# Predictions of a model fitted to DFT for known or invented materials (not calculations)

compound & space group & system & functional & remark & result \\
\hline
BaMg$_{4}$Si$_{2}$ & #136 & (100) facet & an ML model of the study of adsorption in HSE06 (starting from r²SCAN's structures) & - & hydrogen adsorption energy calculated with the HSE06 hybrid functional -0.50 eV \\
a-Si$_{0.79}$Ti$_{0.13}$Na$_{0.08}$O$_{x}$ & - & - & ML-r²SCAN & a learned potential made the glass & low-frequency dielectric constant 5.06 \\
Ni$_{4}$TiB$_{4}$ & #71 & (112) facet & ML-RPBE & - & adsorption energy of atomic sulfur at the GGA-RPBE level -1.76 eV \\
In$_{0.5625}$Al$_{0.375}$Ga$_{0.0625}$As/ZnS$_{0.4375}$Te$_{0.5625}$ heterojunction grown on InP(001) & - & - & ML-HSE06 + spin-orbit coupling & this method failed a lab check & valence band offset (In$_{0.5625}$Al$_{0.375}$Ga$_{0.0625}$As relative to ZnS$_{0.4375}$Te$_{0.5625}$) 0.17 eV \\
Nb$_{3}$Cr$_{2}$W$_{3}$N$_{9}$ & #193 & - & ML-r²SCAN & - & formation energy from the elements -0.84 eV/atom \\
Sr$_{2}$Cu$_{2}$SiAg$_{2}$GeSe$_{8}$ & #115 & at 300 K & ML-r²SCAN & - & k$_{L}$ (no isotope scattering) 0.67 W/(m·K) \\
rhombohedral gadolinium oxyfluoride & - & (11-26) facet & ML-r²SCAN & - & ionization energy 6.42 eV \\
YZn/AlGaN$_{2}$(0001) Schottky junction & - & - & ML-r²SCAN with HSE06 band edges & this method failed a lab check & φ$_{Bn}$ 1.10 eV \\